Output of a DFT surrogate for known or invented materials (not first-principles results).

Task: estimate the ML-DFT (r2SCAN) result for Ni2PS (P-6m2, No. 187).
Answer: luminous transmittance of a 10 nm thick film 33.2 %

Q: What does ML-DFT (r2SCAN) give for the Sr-In-Rh-Au compound Sr25In20Rh2Au3 (P4/mmm, No. 123)?
A: The luminous transmittance of a 10 nm thick film is 36.9 %.

Q: What does ML-DFT (r2SCAN) give for CsKN4 (cesium potassium nitride) (I4_1/amd, No. 141)?
A: The luminous transmittance of a 10 nm thick film is 97 %.

Q: What does ML-DFT (r2SCAN) give for SrMnNb8Cr2Si3N4 (P-6m2, No. 187)?
A: The luminous transmittance of a 10 nm thick film is 20.9 %.

Task: estimate the ML-DFT (r2SCAN) result for Mg8RuZn2 (C2/m).
Answer: luminous transmittance of a 10 nm thick film 17.1 %

Task: estimate the ML-DFT (r2SCAN) result for NdCoGa (Pnma).
Answer: luminous transmittance of a 10 nm thick film 23.4 %

Q: What does ML-DFT (r2SCAN) give for Eu2O2(ZrN2) (P-3m1)?
A: The luminous transmittance of a 10 nm thick film is 79.1 %.

Task: estimate the ML-DFT (r2SCAN) result for AgScAl2 (R-3m).
Answer: luminous transmittance of a 10 nm thick film 20.4 %

Q: What does ML-DFT (r2SCAN) give for Hf2Sc4Te3As (Cmce, No. 64)?
A: The luminous transmittance of a 10 nm thick film is 38.8 %.

Q: What does ML-DFT (r2SCAN) give for Hf12V3Sn4N4 (hafnium vanadium tin nitride) (P-42m, No. 111)?
A: The luminous transmittance of a 10 nm thick film is 23.9 %.

Task: estimate the ML-DFT (r2SCAN) result for Si4OsRu3 (Pnma, No. 62).
Answer: luminous transmittance of a 10 nm thick film 29.1 %

Q: What does ML-DFT (r2SCAN) give for the Ta-Cu-Ir-Ga compound TaCuIrGa (F-43m, No. 216)?
A: The luminous transmittance of a 10 nm thick film is 19.3 %.